ML-r²SCAN on a learned potential's paths gives Sr vacancy (V_Sr) diffusion in strontium niobium oxide Sr5Nb4O15 in P-3c1 (ion charge: 2, path: the easiest) a migration barrier of 0.7 eV. ML-DFT-r2SCAN predicts that the Mg-Ga compound Mg3Ga2 in R-3m has a phonon-limited resistivity at 300 K of 10 μΩ cm. ML-r²SCAN+rVV10 predicts that cubic PrN (100)/fluorite CaF2 (110) (remark: this method failed a lab check) has a work of separation of 0.8 J/m². ML-DFT-r2SCAN gives the (310) surface of Ag4Sb in I4/m a surface energy of 0.6 J/m2.